At the ML-DFT (r2SCAN) level, Ce$_{3}$Th$_{3}$Cu$_{2}$SnGeSe$_{14}$ (space group P6$_{3}$) (at T = 300 K) shows a lattice thermal conductivity along [001] of 0.97 W m-1 K-1. At the ML-DFT (r2SCAN) level, Pd$_{2}$Cu(HSO$_{3}$)$_{2}$(SO$_{3}$)$_{2}$ (space group P-1) (at T = 300 K) shows a lattice thermal conductivity along [001] of 2.24 W m-1 K-1. At the ML-DFT (r2SCAN) level, La$_{4}$NO$_{3}$Cl$_{3}$ (space group P6$_{3}$mc) (at T = 300 K) shows a lattice thermal conductivity along [001] of 1.90 W m-1 K-1. According to ML-DFT (r2SCAN), LiPtCrO$_{4}$ (space group Imma) (at T = 300 K) has a lattice thermal conductivity along [001] of 32.4 W m-1 K-1. According to ML-DFT (r2SCAN), SnHgCu2SeS3 (space group #8) (at 300 kelvin) has a lattice thermal conductivity along [001] of 1.72 W m-1 K-1. At the ML-r²SCAN+rVV10 level, Rb$_{2}$ZrAs$_{2}$S$_{6}$ (space group P-3) (at T = 300 K) shows a lattice thermal conductivity along [001] of 0.48 W m-1 K-1. At the ML-r²SCAN+U level, NiFe$_{2}$(AsO$_{4}$)$_{2}$(OH)$_{2}$ (space group P-1) (at T = 300 K) shows a lattice thermal conductivity along [001] of 4.7 W m-1 K-1. According to ML-DFT (r2SCAN), CaGa$_{2}$O$_{4}$ (space group Imma) (at T = 300 K) has a lattice thermal conductivity along [001] of 8.0 W m-1 K-1. According to ML-r²SCAN+U, BaLaFeO$_{4}$ (space group I4mm) (at T = 300 K) has a lattice thermal conductivity along [001] of 2.89 W m-1 K-1. According to ML-r²SCAN+U, MgV$_{2}$Te$_{2}$O$_{10}$ (space group P-1) (at T = 300 K) has a lattice thermal conductivity along [001] of 3.6 W m-1 K-1. According to ML-DFT (r2SCAN), MgGa$_{2}$Se$_{4}$ (space group I4$_{1}$/acd) (at T = 300 K) has a lattice thermal conductivity along [001] of 4.3 W m-1 K-1. At the ML-r²SCAN+U level, CuFe$_{2}$(AsO$_{4}$)$_{2}$(OH)$_{2}$ (space group P-1) (at T = 300 K) shows a lattice thermal conductivity along [001] of 4.4 W m-1 K-1.